ML estimates for possibly hypothetical materials.

Within ML-r2SCAN+rVV10 with HSE06 band edges, CdP2(100) with a Ba2TiO4(001) overlayer is found to have a valence offset (film less substrate) of -2.05 eV. Within ML-DFT-r2SCAN, the (10-1) surface of SrCaF (P21) is found to have an adsorption energy of H by r2SCAN of -0.74 eV. Within ML-DFT-r2SCAN, a-NiTiB (atomic ratio Ni:Ti:B = 45:22:33) (remark: a learned potential made the glass; the modulus is about 15% above a fully relaxed glass's) is found to have a Young's modulus of 184 GPa. Ca2Al14GeO25 (P63mc) was studied in ML-r2SCAN+rVV10, where its predicted band gap equals 5.01 eV. Within ML-DFT-r2SCAN, the (100) surface of Y3TmO6 (P-1) is found to have a surface energy of 1.36 J/m2. The (001) surface of Os2Sb3 (C2/m) was studied in ML-DFT-r2SCAN, where its surface energy equals 0.96 J/m2. Ba3Nb2O8(01-12) on top of Cu3NbS4(110) was studied in ML-r2SCAN+rVV10 (remark: this method failed a lab check), where its work of separation equals 0.91 J/m². Within ML-DFT-r2SCAN, NaAc3Sc3Ir4O20 (C2/c) is found to have an electronic permittivity of 10.4. Within ML-DFT-r2SCAN, HoNiAg2 (Cmcm) is found to have a shear modulus of 33.8 GPa. Zn8Te7SeS16 (C2/m) was studied in ML-r2SCAN+rVV10, where its predicted band gap equals 0.57 eV. the K-terminated KMgF3(001) (cubic perovskite structure)/CoAl(110) interface was studied in ML-r2SCAN+rVV10 with HSE06 band edges, where its electron barrier equals 5.24 eV. Within ML-DFT-r2SCAN, Be2SiGeTe3As6 (P21) is found to have a mean electron effective mass of 0.45 m_e. Au(111) on ScPO4(100) (zircon structure) was studied in ML-r2SCAN+rVV10 with HSE06 band edges, where its electron barrier equals 2.59 eV. non-crystalline In–Y–W–O (27.1 at.% In, 8 at.% Y, 3.1 at.% W and 61.8 at.% O) was studied in ML-r2SCAN+rVV10 (remark: a learned potential made the glass), where its Young's modulus equals 102 GPa. Within ML-DFT-r2SCAN, non-crystalline MgGeSbSe (atomic ratio Mg:Ge:Sb:Se = 8:26:22:44) (remark: a learned potential made the glass) is found to have a static dielectric constant of 22.0. YMgAg4 (C2/m) was studied in ML-DFT-r2SCAN, where its bulk modulus equals 79 GPa.